Values estimated by a neural network (not first-principles results).

ML-DFT-PBEsol run on Zr4Ni2Cl (Fd-3m) finished: DOS at E_F = 0.92 per eV per atom
ML-DFT-r2SCAN run on Hf10Mg6Ga6Pt3 (R-3m) finished: unscreened intraband plasma energy = 2.02 eV